Estimated by a model fitted to DFT

Q: What does surrogate r²SCAN+rVV10 give for Pnma TiSi(110) on Pm-3m TlCl(100) (remark: this method failed a lab check: work of separation)?
A: The ideal work of separation (W_sep) is 0.77 J/m².

Task: estimate the surrogate r²SCAN+rVV10 result for kesterite-type Cu2ZnSnS4(100)/cubic PbTe(100).
Answer: ideal work of separation (W_sep) 0.42 J/m²

Q: What does surrogate r²SCAN+rVV10 give for cubic Laves phase MgCu2(110)/rhombohedral Al2O3(01-12) (remark: this method failed a lab check: work of separation)?
A: The ideal work of separation (W_sep) is 1.34 J/m².

Task: estimate the surrogate r²SCAN+rVV10 result for tetragonal Nb4O5(201)/cubic Si(111) (remark: this method failed a lab check: work of separation).
Answer: ideal work of separation (W_sep) 2.08 J/m²

Q: What does surrogate r²SCAN+rVV10 give for AlB2-type ThNi2(0001)/hexagonal HfB2(11-20)?
A: The ideal work of separation (W_sep) is 5.16 J/m².

Q: What does surrogate r²SCAN+rVV10 give for cubic SiC2N4(111)/trigonal CaO2H2(0001)?
A: The ideal work of separation (W_sep) is 0.92 J/m².

Q: What does surrogate r²SCAN+rVV10 give for Cu3Au-type HfIr3(110)/tetragonal AgInSe2(101) (remark: this method failed a lab check: work of separation)?
A: The ideal work of separation (W_sep) is 2.61 J/m².

Task: estimate the surrogate r²SCAN+rVV10 result for bct In(110)/cubic CeO2(111) (remark: this method failed a lab check: work of separation).
Answer: ideal work of separation (W_sep) 0.87 J/m²

Task: estimate the surrogate r²SCAN+rVV10 result for cubic Ar(100)/cubic BaF2(111).
Answer: ideal work of separation (W_sep) 0.1 J/m²

Task: estimate the surrogate r²SCAN+rVV10 result for hexagonal YSi2(11-20)/1T-PtTe2(0001).
Answer: ideal work of separation (W_sep) 0.77 J/m²

Task: estimate the surrogate r²SCAN+rVV10 result for hexagonal Zr5Al3C(10-10)/cubic LaPt2(100).
Answer: ideal work of separation (W_sep) 3.2 J/m²

Q: What does surrogate r²SCAN+rVV10 give for hexagonal Na3P(0001)/cubic YN(100)?
A: The ideal work of separation (W_sep) is 0.47 J/m².

Q: What does surrogate r²SCAN+rVV10 give for cubic TiRu(111)/orthorhombic ZnSiN2(010) (remark: this method failed a lab check: work of separation)?
A: The ideal work of separation (W_sep) is 3.24 J/m².

Task: estimate the surrogate r²SCAN+rVV10 result for Pb(001) in contact with IrO2(110) (remark: this method has passed no lab check, and failed one on pairs that react).
Answer: separation work 1.75 J/m²

Q: What does surrogate r²SCAN+rVV10 give for tetragonal TaAs(001)/orthorhombic RuP2(010) (remark: this method failed a lab check: work of separation)?
A: The ideal work of separation (W_sep) is 3.79 J/m².

Task: estimate the surrogate r²SCAN+rVV10 result for tetragonal Zr3Te(110)/cubic BaMoO3(110).
Answer: ideal work of separation (W_sep) 3.08 J/m²

Q: What does surrogate r²SCAN+rVV10 give for hexagonal NdGa2(10-11)/AlB2-type ThNi2(10-10)?
A: The ideal work of separation (W_sep) is 3.39 J/m².

Q: What does surrogate r²SCAN+rVV10 give for 1T-PtTe2(0001)/Cu3Au-type VIr3(111)?
A: The ideal work of separation (W_sep) is 1.97 J/m².

Task: estimate the surrogate r²SCAN+rVV10 result for CrB-type TaB(010)/cubic Yb(111).
Answer: ideal work of separation (W_sep) 3.03 J/m²

Task: estimate the surrogate r²SCAN+rVV10 result for face-centered cubic Pt(110)/hexagonal YSi2(10-11).
Answer: ideal work of separation (W_sep) 4.47 J/m²

Q: What does surrogate r²SCAN+rVV10 give for Pb(111) in contact with SnO2(110) (remark: this method failed a lab check: a work of adhesion's change between two substrates)?
A: The separation work is 0.97 J/m².

Task: estimate the surrogate r²SCAN+rVV10 result for Fd-3m LaRu2(100) on P-6m2 LiPd(10-10).
Answer: ideal work of separation (W_sep) 3.07 J/m²

Task: estimate the surrogate r²SCAN+rVV10 result for orthorhombic KCuO2(010)/hexagonal GaN(10-10).
Answer: ideal work of separation (W_sep) 0.47 J/m²

Task: estimate the surrogate r²SCAN+rVV10 result for Pm-3m ZrIr3(110) on Pnma PtSi(100).
Answer: ideal work of separation (W_sep) 4.73 J/m²

Q: What does surrogate r²SCAN+rVV10 give for C2/c ZnSiO3(110) on P63/mmc MoTe2(0001)?
A: The ideal work of separation (W_sep) is 0.36 J/m².

Q: What does surrogate r²SCAN+rVV10 give for monoclinic SrBiO3(10-1)/tetragonal GeO2(110)?
A: The ideal work of separation (W_sep) is 2.02 J/m².

Q: What does surrogate r²SCAN+rVV10 give for orthorhombic Cu3Ge(001)/orthorhombic ZrGe2(010)?
A: The ideal work of separation (W_sep) is 2.62 J/m².

Task: estimate the surrogate r²SCAN+rVV10 result for face-centered cubic Al(100)/fcc Cu(110).
Answer: ideal work of separation (W_sep) 3.16 J/m²

Q: What does surrogate r²SCAN+rVV10 give for cubic PbS(100)/hexagonal WS2(0001)?
A: The ideal work of separation (W_sep) is 0.37 J/m².

Q: What does surrogate r²SCAN+rVV10 give for Pmmn Cu3Al(100) on Fd-3m LaNi2(111)?
A: The ideal work of separation (W_sep) is 2.67 J/m².

Task: estimate the surrogate r²SCAN+rVV10 result for cubic BAs(111)B/trigonal Nd2O2Se(0001).
Answer: ideal work of separation (W_sep) 1.28 J/m²

Task: estimate the surrogate r²SCAN+rVV10 result for trigonal TiTe2(0001)/hexagonal BaAg5(10-10).
Answer: ideal work of separation (W_sep) 1.16 J/m²